Machine-learning estimates for known or invented materials (not simulated directly)

We ran ML-r²SCAN on CoBiCaO$_{6}$ (P$\bar{3}$1c, No. 163) and found that its Poisson's ratio is 0.302.
We ran ML-r²SCAN+U on huntite-type NdCr$_{3}$B$_{4}$O$_{12}$ and found that its Poisson's ratio is 0.334.
We ran ML-r²SCAN on Pd6Au3Ga (P21/m) and found that its Poisson's ratio is 0.394.
When IrNiTe$_{6}$ (R$\bar{3}$, No. 148) is calculated with ML-r²SCAN+rVV10, the Poisson's ratio is 0.312.